# Output of a DFT surrogate for real and hypothetical materials (not simulated directly)

Ti4Pd2Pt3 (space group Imm2, orthorhombic) by ML-r2SCAN -> smallest principal plasma frequency 2.17 eV
Dy2Zr8Al2ReB8 (space group C2/m, monoclinic) by ML-r2SCAN -> smallest principal plasma frequency 1.75 eV
Ba6Co5As (space group Immm, orthorhombic) by ML-r2SCAN -> smallest principal plasma frequency 0.73 eV
EuCu3Ge7 (space group R-3c, rhombohedral) by ML-r2SCAN -> smallest principal plasma frequency 2.51 eV
CrSbRu2 (space group Pmmm, orthorhombic) by ML-r2SCAN -> smallest principal plasma frequency 2.39 eV
Ce2PaS6 (space group Immm, orthorhombic) by ML-r2SCAN -> smallest principal plasma frequency 0.38 eV
Ca3Mn2Pd14Au10 (space group R-3, rhombohedral) by ML-r2SCAN -> smallest principal plasma frequency 3.47 eV
Ta2Zn6Ge (space group Fmmm) by ML-r2SCAN -> smallest principal plasma frequency 3.85 eV
Zr3Sb (space group P21/m, monoclinic) by ML-r2SCAN -> smallest principal plasma frequency 1.89 eV
NdInVN3 (space group P4/mmm, tetragonal) by ML-r2SCAN -> smallest principal plasma frequency 1.30 eV
MgIn6Sn2 (space group C2/m, monoclinic) by ML-r2SCAN -> smallest principal plasma frequency 6.21 eV
Sr2PtAs3 (space group Pmm2, orthorhombic) by ML-r2SCAN -> smallest principal plasma frequency 2.35 eV
Ti12Nb3Ga5Ge2Pt12 (space group C2/m) by ML-r2SCAN -> smallest principal plasma frequency 1.19 eV
Ir13Pt3 (space group Amm2, orthorhombic) by ML-r2SCAN -> smallest principal plasma frequency 6.59 eV
HfCoNi (space group Imma, orthorhombic) by ML-r2SCAN -> smallest principal plasma frequency 2.68 eV
Y4PNGa2 (space group P4/nmm, tetragonal) by ML-r2SCAN -> smallest principal plasma frequency 1.43 eV